Surrogate-model predictions

surrogate r2SCAN+rVV10 gives a film of tetragonal CuAl2(110) on cubic CsF(110) (remark: this method failed a lab check: work of separation) a W_sep of 0.91 J/m^2.
surrogate r2SCAN+rVV10 predicts that Fm-3m YP(100) on P6/mmm TiB2(10-11) has a W_sep of 2.21 J/m^2.
surrogate r2SCAN+rVV10 predicts that the Pt(001)/Ta-ended TaN(10−11) (tungsten carbide structure) interface (remark: this method has passed no lab check, and failed one on pairs that react) has a W_sep of 5.76 J/m^2.
surrogate r2SCAN+rVV10 predicts that a film of trigonal TiSe2(0001) on tetragonal Mo5Si3(101) has a W_sep of 1.77 J/m^2.
surrogate r2SCAN+rVV10 predicts that a film of fcc Pt(100) on hexagonal Ti(0001) has a W_sep of 6.73 J/m^2.
surrogate r2SCAN+rVV10 predicts that a film of β′-TaRu(101) on orthorhombic AlGaN2(010) [wurtzite (10-10)] (remark: this method failed a lab check: work of separation) has a W_sep of 3.16 J/m^2.
surrogate r2SCAN+rVV10 gives the Al(001)/Mo-ended Mo3Si(110) (A15 structure) interface (remark: this method has passed no lab check, and failed one on pairs that react) a W_sep of 4.43 J/m^2.
surrogate r2SCAN+rVV10 gives a film of orthorhombic LaRh(010) on cubic AcH2(110) a W_sep of 1.4 J/m^2.
surrogate r2SCAN+rVV10 gives a film of tetragonal Pd4Se(100) on orthorhombic Bi2GeO5(110) (remark: this method failed a lab check: work of separation) a W_sep of 1.46 J/m^2.
surrogate r2SCAN+rVV10 gives a film of cubic Ge(110) on orthorhombic InS(100) a W_sep of 1.02 J/m^2.
surrogate r2SCAN+rVV10 predicts that a film of cubic ZrRu(110) on cubic PbTiO3(100) (remark: this method failed a lab check: work of separation) has a W_sep of 2.33 J/m^2.
surrogate r2SCAN+rVV10 gives Pm-3m TmTl(111) on Im-3m Nb(100) a W_sep of 2.72 J/m^2.
surrogate r2SCAN+rVV10 predicts that a film of tetragonal TaP(103) on hexagonal Cd(10-11) has a W_sep of 1.4 J/m^2.
surrogate r2SCAN+rVV10 gives a film of cubic TmMg(110) on orthorhombic BaTiO3(100) (remark: this method failed a lab check: work of separation) a W_sep of 2.66 J/m^2.
surrogate r2SCAN+rVV10 predicts that a film of monoclinic HfSe3(001) on orthorhombic GdAlO3(001) has a W_sep of 0.56 J/m^2.
surrogate r2SCAN+rVV10 predicts that a film of L10 MnPt(001) on orthorhombic ZrPtGe(001) has a W_sep of 3.92 J/m^2.
surrogate r2SCAN+rVV10 gives a film of orthorhombic FeAl3Si2(100) on zircon-type ZrSiO4(110) (remark: this method failed a lab check: work of separation) a W_sep of 1.25 J/m^2.
surrogate r2SCAN+rVV10 predicts that a film of cubic PbTe(110) on orthorhombic YBO3(100) has a W_sep of 0.98 J/m^2.
surrogate r2SCAN+rVV10 predicts that I4/mcm V5Si3(100) on P4/nmm TaMoN(001) has a W_sep of 2.79 J/m^2.
surrogate r2SCAN+rVV10 predicts that P-3m1 AgScSe2(10-10) on Pnma SrIn2O4(100) has a W_sep of 1.09 J/m^2.
surrogate r2SCAN+rVV10 gives a film of NaTl-type LiGa(111) on cubic TiIr3(110) a W_sep of 3.59 J/m^2.
surrogate r2SCAN+rVV10 predicts that a film of hexagonal Mg(10-11) on tetragonal TiAlN2(001) [rock salt (100)] has a W_sep of 1.55 J/m^2.
surrogate r2SCAN+rVV10 predicts that the Al(111)/NbN(001) (rock salt structure) interface (remark: this method has passed no lab check, and failed one on pairs that react) has a W_sep of 1.76 J/m^2.
surrogate r2SCAN+rVV10 gives a film of cubic TiIr3(100) on rhombohedral RbTmS2(10-11) (remark: this method failed a lab check: work of separation) a W_sep of 1.6 J/m^2.